Estimated by a model fitted to DFT

Q: What does ML-HSE06 give for Ge occupying one Ga site with the Ag-on-Ga substitution as its nearest neighbour in wurtzite GaN [P63mc]?
A: The binding energy of the pair in charge state 0 is 0.63 eV.

Task: estimate the surrogate HSE06 result for the Mn-on-Si substitution with the Ge_Si substitutional defect as its nearest neighbour in 4H-SiC.
Answer: pair binding energy at total charge 0 -0.01 eV

Q: What does estimated DFT-HSE06 give for a pair made of a vanadium interstitial defect and a Ta-on-Hf substitution in orthorhombic HfO2 [Pca21, orthorhombic]?
A: The binding energy (positive if they attract) (Ta_Hf(-5) + vanadium_i(-2) → Ta_Hf–vanadium_i(-7)) is -0.05 eV.

Q: What does ML-HSE06 give for the Hf_Al-La_Al complex in θ-Al2O3?
A: The complex binding energy for total charge 0 is 0.35 eV.

Q: What does ML-predicted HSE06 give for the first-neighbour pair formed by O at an interstitial site and the O_i defect in zinc-blende GaAs?
A: The binding energy for O_i(0) + O_i(0) → O_i–O_i(0) is 0.41 eV.

Q: What does ML-predicted HSE06 give for As on Ga's site next to Zn on Ga's site in β-Ga2O3?
A: The binding energy for E_F pinned at mid-gap is 1.01 eV.

Task: estimate the estimated HSE06 result for an extra Cu atom between lattice sites and Sb substituting for Ge on neighbouring sites in α-Ge.
Answer: binding energy associated with Sb_Ge(+1) + Cu_i(+1) → Sb_Ge–Cu_i(+2) -0.32 eV

Q: What does ML-predicted HSE06 give for one Be atom in place of a host Ti atom in the first coordination shell of Al at a site normally held by Ti in rutile TiO2?
A: The binding energy associated with Al_Ti(0) + Be_Ti(+1) → Al_Ti–Be_Ti(+1) is 0.73 eV.

Task: estimate the estimated HSE06 result for Sc on Si's site next to interstitial C in α-quartz SiO2.
Answer: binding energy of the neutral pair 3.87 eV

Task: estimate the estimated HSE06 result for interstitial H next to interstitial Si in diamond cubic Si.
Answer: Fermi-level-dependent binding energy at mid-gap 2.35 eV

Task: estimate the estimated HSE06 result for interstitial K in the first coordination shell of one Mg atom in place of a host B atom in h-BN [P63/mmc].
Answer: binding energy when E_F lies at mid-gap 2.09 eV

Q: What does ML-predicted HSE06 give for As on the Ge site paired with substitutional Te on the O sublattice in rutile GeO2?
A: The binding energy (attraction positive) for As_Ge(-1) + Te_O(0) → As_Ge–Te_O(-1) is 0.72 eV.